Surrogate-model predictions for possibly hypothetical materials (not simulated directly).

crystal	symmetry	system	functional	remark	result
SrNa₂F₄	C2/m	-	ML-r2SCAN with spin–orbit coupling	-	valence spin splitting coefficient α 0.000 eV Å
Ca₄Sb₂O	I4/mmm	lanthanum-for-calcium substitution, under the most favorable growth conditions for the defect	ML-r2SCAN+rVV10 with HSE06 band edges	further charges may be stable	formation energy with Fermi level at valence band top (charge 0) 0.5 eV
Tl₂AgNiF₆	Fm3̄m	-	ML-DFT-r2SCAN	-	hole density of states mass 3.2 m_e
FeGa₂F₉	P3̄m1	-	ML-r2SCAN+U	-	electron density of states mass 34 m_e
LaZrS₃	Cmcm	-	ML-DFT-r2SCAN	-	interband ε2 (2 eV) 1.5
HfSiAl	Cmcm	-	ML-DFT-r2SCAN	-	Poisson ratio 0.23
Cu₂Pt₉Ag	P4/mmm	-	ML-DFT-r2SCAN	-	width of hyperbolic range 0.00 eV
La3NiSn3	C2/m	-	ML-DFT-r2SCAN	-	width of hyperbolic range 0.00 eV
Ni₅H₇N₃O₂S	P2₁/c	-	ML-r2SCAN+rVV10	-	distance to the next conduction band 0.0 eV
Ca₂PoO₅	C2/c	-	ML-r2SCAN shifted to the HSE06 gap	-	onset of direct absorption at 10 per μm 3.5 eV
K₂NbI₅Br	I4mm	-	ML-r2SCAN+rVV10 shifted to the HSE06 gap	-	efficiency of an ideal solar cell 0.5 μm thick by direct absorption 18 %
Al₆P₃SeS₂	C2/m	-	ML-DFT-r2SCAN	-	mean sound speed 4.1 km/s
RbUPO₆	P2₁/c	-	ML-r2SCAN shifted to the HSE06 gap	-	refractive index at long wavelengths 1.7
Pb₃O₂Se	Cmcm	-	ML-r2SCAN+rVV10	-	Young's modulus 41 GPa
ZrTiPdAg	P4mm	-	ML-r2SCAN+rVV10	-	zero point energy 28 meV/atom
Ca₁₀Y₃In₂Ag₅S₂₀	P2/m	-	ML-DFT-r2SCAN	-	cohesive energy 4.5 eV/atom
Ba₂TeS	P6₃/mmc	-	ML-r2SCAN+rVV10 shifted to the HSE06 gap	-	birefringence at long wavelengths 0.021
Ba6Fe12Co2W2O27	Cmmm	-	ML-DFT-r2SCAN	-	mean field temperature 576 K
Fr₃MnZn₃Ni₃F₂₂	Imma	-	ML-r2SCAN+U	-	distance to the next valence band of its spin 0.05 eV
Zn₄MgSe₄S	Imm2	-	ML-DFT-r2SCAN	-	highest longitudinal phonon frequency at gamma 352 cm-1
In₂BP₃(100) surface	I4̄m2	from the bulk band edges	ML-DFT-r2SCAN	-	electron affinity 4.0 eV
Sr₂CaMn₄Pd₈Pt	Cm	-	ML-DFT-r2SCAN	-	elastic constant (C11) 140 GPa
cubic TiW (100) [bcc (100)]/cubic KCl (100) interface	-	-	ML-r2SCAN+rVV10 with HSE06 band edges	this method failed a lab check	hole barrier 5.6 eV
GdBiO₃(011) surface	Pnma	-	ML-DFT-r2SCAN	-	tensile surface stress averaged over directions 0.6 N/m